Learned estimates of DFT results (not first-principles results):

InGaSb2(001) [P-4m2] [zincblende (100)] deposited on Mg3BN3(10-10) [P63/mmc] | ML-r2SCAN+rVV10 with HSE06 band edges | valence band lineup (InGaSb2 measured from Mg3BN3) 1.63 eV
TiS2(0001) [P-3m1] deposited on AlAs(110) [F-43m] | ML-r2SCAN+rVV10 with HSE06 band edges | valence band lineup (TiS2 measured from AlAs) 0.23 eV
Pm-3m SrZrO3(100) on F-43m AgI(110) | ML-r2SCAN+rVV10 with HSE06 band edges | valence band lineup (SrZrO3 measured from AgI) -1.25 eV
Sr2TiO4(001) [I4/mmm] deposited on PtAs2(100) [Pa-3] | ML-r2SCAN+rVV10 with HSE06 band edges | valence band lineup (Sr2TiO4 measured from PtAs2) -2.46 eV
GeO2(10-10) [P3121] deposited on Mg2Ge(110) [Fm-3m] | ML-r2SCAN+rVV10 with HSE06 band edges | valence band lineup (GeO2 measured from Mg2Ge) -4.33 eV
TiS3(001) [P21/m] deposited on BiAlO3(11-20) [R3c] | ML-r2SCAN+rVV10 with HSE06 band edges | valence band lineup (TiS3 measured from BiAlO3) 1.22 eV
AlInP2(112) [P-4m2] [zincblende (110)] deposited on CaF2(110) [Fm-3m] | ML-r2SCAN+rVV10 with HSE06 band edges | valence band lineup (AlInP2 measured from CaF2) 5.66 eV
NaHF2(01-12) [R-3m] deposited on HoN(100) [Fm-3m] | ML-r2SCAN+rVV10 with HSE06 band edges (remark: 4f levels left out) | valence band lineup (NaHF2 measured from HoN) -6.89 eV
KCl(100) [Fm-3m] deposited on Sr2Sn(001) [Pnma] | ML-r2SCAN+rVV10 with HSE06 band edges | valence band lineup (KCl measured from Sr2Sn) -5.80 eV
HfS3(001) [P21/m] deposited on PdS2(001) [Pbca] | ML-r2SCAN+rVV10 with HSE06 band edges | valence band lineup (HfS3 measured from PdS2) -1.30 eV
La2O3(0001) [P-3m1] deposited on YAs(110) [F-43m], lattice match 3 | ML-r2SCAN+rVV10 with HSE06 band edges | valence band lineup (La2O3 measured from YAs) -2.45 eV
MgAl2Se4(0001) [R-3m] deposited on Cu2ZnSnS4(001) [I-4], lattice match 3 | ML-r2SCAN+rVV10 with HSE06 band edges | valence band lineup (MgAl2Se4 measured from Cu2ZnSnS4) -0.66 eV